Surrogate-model predictions

A substitutional Ge impurity at the Zr site adjacent to a substitutional Ag impurity at the Zr site in m-zirconium(IV) oxide was studied in ML-HSE06 hybrid DFT, where its pair binding energy (isolated defects minus complex) for Fermi level at the conduction band minimum equals -0.62 eV.
Migration of the Cr interstitial in monoclinic hafnium(IV) oxide (+2 charge state) was studied in ML-estimated r2SCAN meta-GGA, where its migration barrier equals 2.96 eV.